Estimated by a model fitted to DFT

With surrogate r²SCAN+rVV10, we obtain for a HgIn(10-14)/SrZn2P2(0001) junction (remark: this method failed a lab check: work of separation) a work of separation per unit area of 0.9 J/m^2. With surrogate r²SCAN+rVV10, we obtain for Fm-3m Cu(110) on P3221 SiO2(01-11) (remark: this method failed a lab check: work of separation) a work of separation per unit area of 1.5 J/m^2. With surrogate r²SCAN+rVV10, we obtain for a TaTe4(100)/LaSn3(100) junction a work of separation per unit area of 1.2 J/m^2. With surrogate r²SCAN+rVV10, we obtain for a Ru(0001)/hexagonal NbN(10-10) junction a work of separation per unit area of 2.9 J/m^2. Calculations on F-43m AlSb(110) on Imma SiB3(010) with surrogate r²SCAN+rVV10 yield a work of separation per unit area of 1.7 J/m^2. With surrogate r²SCAN+rVV10, we obtain for a Ru4Si3(001)/Ti2GaN(0001) junction a work of separation per unit area of 5.1 J/m^2. Calculations on P4/mbm Mo3B2(110) on P21/m HfTe3(001) with surrogate r²SCAN+rVV10 yield a work of separation per unit area of 2 J/m^2. With surrogate r²SCAN+rVV10, we obtain for a Co2MnSn(111)/BeO(11-20) junction (remark: this method failed a lab check: work of separation) a work of separation per unit area of 1.1 J/m^2. Calculations on a Bi2OS2(001)/MgBr2(0001) junction with surrogate r²SCAN+rVV10 yield a work of separation per unit area of 0.2 J/m^2. Calculations on a LaPd3(100)/WN(10-10) junction with surrogate r²SCAN+rVV10 yield a work of separation per unit area of 2.3 J/m^2. Calculations on a CaUO4(01-12)/ZnSe(100) junction with surrogate r²SCAN+rVV10 yield a work of separation per unit area of 0.6 J/m^2. Calculations on I4/mcm W2B(001) on C2/c NdB3O6(10-1) with surrogate r²SCAN+rVV10 (remark: this method failed a lab check: work of separation) yield a work of separation per unit area of 1.6 J/m^2. Calculations on a Nb3Sn(110)/Ca(110) junction with surrogate r²SCAN+rVV10 yield a work of separation per unit area of 2.3 J/m^2. With surrogate r²SCAN+rVV10, we obtain for a Si(111)/PbCl2(001) junction a work of separation per unit area of 1 J/m^2. With surrogate r²SCAN+rVV10, we obtain for a NiSb2(101)/Ni(100) junction a work of separation per unit area of 2.5 J/m^2. With surrogate r²SCAN+rVV10, we obtain for a RuB2(001)/SrZn2P2(0001) junction (remark: this method failed a lab check: work of separation) a work of separation per unit area of 2.3 J/m^2.